Machine-learning estimates, not calculations

According to surrogate r²SCAN+rVV10, cubic TaIr3 (100)/defect chalcopyrite ZnIn2Se4 (100) (remark: this method failed a lab check: work of separation) has a W_sep of 2.62 J m⁻². According to surrogate r²SCAN+rVV10, cubic ScPt3 (110)/cubic LaSn3 (110) has a W_sep of 3.47 J m⁻². At the surrogate r²SCAN+rVV10 level, tetragonal W5Si3 (101)/palmierite-type Ba3P2O8 (0001) (remark: this method failed a lab check: work of separation) shows a W_sep of 0.79 J m⁻². At the surrogate r²SCAN+rVV10 level, L10 MnPt (101)/L12 ScRh3 (100) shows a W_sep of 4.21 J m⁻². According to surrogate r²SCAN+rVV10, orthorhombic PtSi (100)/cubic SrF2 (111) (remark: this method failed a lab check: work of separation) has a W_sep of 0.68 J m⁻². According to surrogate r²SCAN+rVV10, orthorhombic ZnGeN2 (010)/α-Cr2O3 (01-12) has a W_sep of 3.07 J m⁻². At the surrogate r²SCAN+rVV10 level, cubic Nb3Ge (111)/hexagonal CaAgP (0001) (remark: this method failed a lab check: work of separation) shows a W_sep of 1.53 J m⁻². At the surrogate r²SCAN+rVV10 level, tetragonal FePt (001)/hexagonal YB2 (11-20) shows a W_sep of 3.58 J m⁻². According to surrogate r²SCAN+rVV10, fcc Co (100)/rhombohedral KBrO3 (11-20) (remark: this method failed a lab check: work of separation) has a W_sep of 3.78 J m⁻². According to surrogate r²SCAN+rVV10, trigonal Ag2F (10-10)/cubic BeS (110) (remark: this method failed a lab check: work of separation) has a W_sep of 1.09 J m⁻². According to surrogate r²SCAN+rVV10, tetragonal SnO2 (100)/fluorite CaF2 (110) has a W_sep of 0.96 J m⁻². At the surrogate r²SCAN+rVV10 level, α-Ti2Se (100)/cubic CsAu (110) (remark: this method failed a lab check: work of separation) shows a W_sep of 1.32 J m⁻². At the surrogate r²SCAN+rVV10 level, cubic LiCl (100)/perovskite NdScO3 (101) shows a W_sep of 0.87 J m⁻². According to surrogate r²SCAN+rVV10, Cmcm BaPd(111) on P-6m2 MoP(10-10) has a W_sep of 2.15 J m⁻². According to surrogate r²SCAN+rVV10, cubic TaC (100)/tetragonal YPO4 (110) (remark: this method failed a lab check: work of separation) has a W_sep of 0.79 J m⁻². According to surrogate r²SCAN+rVV10, orthorhombic Mo2C (010)/rhombohedral Ni3C (10-14) has a W_sep of 4.92 J m⁻². At the surrogate r²SCAN+rVV10 level, tetragonal TiAl (001)/tetragonal Ir3Si (101) shows a W_sep of 6.04 J m⁻². According to surrogate r²SCAN+rVV10, P63/mmc Ru(0001) on I4/mmm HfH2(112) has a W_sep of 3.57 J m⁻². At the surrogate r²SCAN+rVV10 level, cubic ThN (111)/orthorhombic InI (001) (remark: this method failed a lab check: work of separation) shows a W_sep of 1.43 J m⁻². At the surrogate r²SCAN+rVV10 level, cubic YIr2 (100)/cubic CdS (110) (remark: this method failed a lab check: work of separation) shows a W_sep of 1.81 J m⁻². According to surrogate r²SCAN+rVV10, rhombohedral Ni3S2 (01-12)/tetragonal NbTe4 (100) has a W_sep of 1.28 J m⁻². At the surrogate r²SCAN+rVV10 level, the Pb (111)/ScN (001) interface (remark: this method failed its lab check) shows a W_sep of 0.62 J m⁻². According to surrogate r²SCAN+rVV10, tetragonal Zr2Ni (110)/C15 YPt2 (111) has a W_sep of 4.41 J m⁻². At the surrogate r²SCAN+rVV10 level, I4/mmm Mn2Au(001) on P63mc CdSe(11-20) (remark: this method failed a lab check: work of separation) shows a W_sep of 1.42 J m⁻². At the surrogate r²SCAN+rVV10 level, cubic Ir (111)/cubic Mg2Sn (111) (remark: this method failed a lab check: work of separation) shows a W_sep of 2.74 J m⁻². According to surrogate r²SCAN+rVV10, the Ag (001)/AlPO4 (10−12) interface (remark: this method failed a lab check: a work of adhesion's change between two substrates) has a W_sep of 0.35 J m⁻². At the surrogate r²SCAN+rVV10 level, TiSi2 (111) (Fddd)/rhombohedral KPrTe2 (10-14) (remark: this method failed a lab check: work of separation) shows a W_sep of 0.65 J m⁻². At the surrogate r²SCAN+rVV10 level, cubic AlP (100)/orthorhombic HfGeTe4 (010) shows a W_sep of 0.47 J m⁻². At the surrogate r²SCAN+rVV10 level, rhombohedral Ni3C (01-12)/B2 VTc (100) shows a W_sep of 5.37 J m⁻². At the surrogate r²SCAN+rVV10 level, hexagonal Mo2GaC (0001)/cubic K2O (111) (remark: this method failed a lab check: work of separation) shows a W_sep of 0.59 J m⁻². At the surrogate r²SCAN+rVV10 level, hexagonal MoN (10-10)/cubic BaNbO3 (100) shows a W_sep of 2.77 J m⁻². At the surrogate r²SCAN+rVV10 level, rhombohedral La4Ti3O12 (0001)/hexagonal GaS (0001) shows a W_sep of 0.36 J m⁻².